All values below are estimates from a machine-learned model of what the named method would give, not calculations or measurements. Some random noise has been added.

In the estimated HSE description of a pair made of Ge-site Nb and Si-site Al (Nb(Ge)–Al(Si)) in zinc-blende SiGe (F-43m, cubic, an ordered alloy), the pair binding energy (neutral pair from neutral constituents, energy cost of separating the pair) is 0.79 eV.
Entry for Ag on Si's site next to interstitial Cr in zinc-blende SiGe (F-43m, an ordered alloy): estimated HSE binding energy of the complex (neutral pair from neutral constituents, positive = bound) = 1.6 eV.
The estimated HSE number for the interstitial binding energy (relative to the existing neutral cluster and a distant neutral interstitial, positive if bound) of a complex of one vacancy and two P on adjoining lattice sites in Ge with interstitial vanadium attached is about 3.3 eV.
Evaluating the binding energy of the complex (neutral pair from neutral constituents, isolated defects minus complex) for the Bi–Fe complex (Bi_Si–Fe_Ge) in zinc-blende SiGe (modeled as an ordered alloy) with estimated HSE gives about 1.5 eV.
Estimated HSE | substitutional Be next to substitutional Ba in α-Ge | pairing energy for neutral defects (energy cost of separating the pair) | 1.8 eV
For F at an interstitial site complexed with Cd incorporated on the Ge sublattice (F_i–Cd_Ge) in zinc blende Si0.5Ge0.5 (F-43m, long-range-ordered alloy), the estimated HSE binding energy (neutral defects, > 0 is attractive) is about 1.3 eV.
For a fluorine–silver defect pair (F$_{\mathrm{Ge}}$–Ag$_{\mathrm{i}}$) in diamond-cubic Ge (#227), the estimated HSE binding energy (positive if they attract) (between neutral defects) is 2.27 eV.
Next is the defect in diamond cubic silicon (Fd$\bar{3}$m) made by adding interstitial Sc to the Sb3V complex (remark: all defects neutral), where estimated HSE puts the interstitial-to-cluster binding energy at 1.84 eV.
When the zinc–carbon complex (Zn_Si–Cᵢ) in Si is treated with estimated HSE, the complex binding energy (positive means attraction) for neutral pair from neutral constituents is about 1.9 eV.
The entry for the Hf–In complex (Hf_{Si}–In_{Si}) in zinc blende Si0.5Ge0.5 (an ordered alloy) records the estimated HSE binding energy Eb (neutral pair from neutral constituents, energy cost of separating the pair) as about 0.5 eV.
